Rough figures, taken from calculations and perturbed at random

Compound	Space group	System	Theory	Remark	Result
rutile GeO2	-	Al_Ge-Sb_Ge pair	approximate HSE06	-	E_B (neutral) 3.94 eV
InGaZnO4	P2/m	Mg_Zn-Si_Ga pair, an ordered alloy	approximate HSE06	-	binding energy (positive if they attract) (between neutral defects) -0.21 eV
ferroelectric orthorhombic HfO2	-	complex of an Al_Hf substitution and Al replacing a Hf atom	approximate HSE06	-	binding energy of the -2 complex 0.2 eV
zinc-blende GaAs	F-43m	complex of Se occupying one As site and Sn on the Ga sublattice at nearest-neighbour separation	approximate HSE06	-	binding energy (positive if they attract) (Fermi level at the conduction band's bottom) 0.05 eV
4H-SiC	-	Si_C-N_i pair	approximate HSE06	Si_C–N_i can rearrange into a lower defect; N_i can rearrange into a lower defect	binding energy (positive if they attract) (Si_C(0) + N_i(+1) → Si_C–N_i(+1)) 1.05 eV
rhombohedral LaAlO3	R-3c	vacancy of La next to interstitial H	approximate HSE06	the host may rearrange around v_La–H_i(+2); a lower state of v_La–H_i(+2) may be missing	equilibrium binding energy at the valence band's top 1.82 eV
monoclinic ZrO2	P21/c	N_O-Ta_Zr pair	approximate HSE06	-	neutral-state association energy 3.66 eV
zircon-type HfSiO4	-	single P atom replacing Si paired with a single Si vacancy at nearest-neighbour distance	approximate HSE06	P_Si–v_Si(-5) has rearranged away from the named sites; P_Si–v_Si(-5) may not be converged; P_Si–v_Si can rearrange into a lower defect; some electrons of P_Si(-5) may be the host's own; P_Si(-5) may not be converged; v_Si(-4) may not be converged; v_Si can rearrange into a lower defect	equilibrium binding energy at the conduction band's bottom -2.76 eV